Estimates, from a fitted model

# ML-estimated nanoindentation hardness [GPa]; ML-estimated highest phonon frequency [cm⁻¹]; ML-estimated T_m [K]; ML-estimated thermal conductivity [W/(cm K)]
Ni0.4Fe0.4Ti0.01Cr0.19: 2.09 294 1475 0.257
Hf₃GeC₂: 4.68 626 2913 0.284
Gd₂.₉₈₅Er₀.₀₁₅Sc₁.₉₉Cr₀.₀₁Ga₃O₁₂: 11.8 742 2153 0.0379
Ta₀.₅₄Cr₀.₄₆C: 22.5 725 2715 0.176
Ca₀.₉₃₁Mg₁.₈₆₁Sc₀.₂Al₀.₀₀₈: 2.15 279 960 0.334
PrB₁₂ (praseodymium dodecaboride): 33.6 1107 2393 0.72
Pd₁₁Si₈: 7.0 394 1372 0.170
Cd3S2Cl2: 0.75 323 1057 0.0110
CaPtSb (P63/mmc): 3.78 202 1622 0.193
CeS₆: 1.81 522 822 0.0149
Sb₂Si: 2.85 324 918 0.135
Ta₀.₃₆Zr₀.₆₄C: 28.2 645 3634 0.313
Sb₂ZrO₇: 9.9 879 1828 0.087
Ba₀.₀₄Pb₀.₉₆S: 0.70 79.6 1346 0.0160
DyHoNb: 1.21 172 1564 0.119
Ir₂Hf: 9.2 227 2835 0.116
Mg₂.₉₂Au₀.₀₈Ge: 4.21 275 1093 0.142
Ca₀.₁₁₅₂Cu₁.₈₀₄₈N₀.₁₈O₀.₉: 3.14 751 1264 0.0157
SiAuTe: 3.01 400 914 0.0286
BaYCuS3 (Cmcm): 2.86 296 1591 0.0144
PdCoFeAl₄Mn: 5.9 373 1436 0.154
IrNiCoFeAl₅Mn: 6.3 389 1512 0.161
PrSiAu: 3.99 293 1697 0.078
Ta₂.₈₂Mn₀.₁₈: 3.12 222 2650 0.269